Learned estimates of DFT results.

1. P21/c Ba3As14(001) on P41212 TeO2(110), fit 3: ML-r2SCAN+rVV10 (remark: this method failed a lab check) separation work 0.40 J m-2
2. cubic ZrRh3(111) grown on cubic indium phosphide (100), fit 3: ML-r2SCAN+rVV10 (remark: this method failed a lab check) separation work 3.30 J m-2
3. P63/mcm Hf5Ge3(10-10) on F-43m InP(110): ML-r2SCAN+rVV10 (remark: this method failed a lab check) separation work 2.64 J m-2
4. tetragonal Sr2ZnN2(110) grown on cubic germanium(111): ML-r2SCAN+rVV10 (remark: this method failed a lab check) separation work 1.53 J m-2
5. P4/nmm LaOCl(001) on Pnma SrCaSi(001): ML-r2SCAN+rVV10 (remark: this method failed a lab check) separation work 0.41 J m-2
6. cubic silver(110) grown on rhombohedral KPrO2(0001): ML-r2SCAN+rVV10 (remark: this method failed a lab check) separation work 0.35 J m-2
7. cubic zinc gallate (111) grown on cubic SrTl(111): ML-r2SCAN+rVV10 (remark: this method failed a lab check) separation work 2.82 J m-2
8. tetragonal lanthanum fluorosulfide (001) grown on tetragonal barium trisulfide (001): ML-r2SCAN+rVV10 (remark: this method failed a lab check) separation work 0.52 J m-2
9. triclinic CaGe2O5(10-1) grown on orthorhombic lanthanum rhodate (001): ML-r2SCAN+rVV10 (remark: this method failed a lab check) separation work 2.15 J m-2
10. tetragonal ditantalum boride (001) grown on tetragonal Zr3GeO8(101): ML-r2SCAN+rVV10 (remark: this method failed a lab check) separation work 2.62 J m-2
11. cubic gallium phosphide (100) grown on monoclinic CuAl(001): ML-r2SCAN+rVV10 (remark: this method failed a lab check) separation work 2.41 J m-2
12. orthorhombic copper diselenide (010) grown on cubic aluminum phosphide (110): ML-r2SCAN+rVV10 (remark: this method failed a lab check) separation work 0.85 J m-2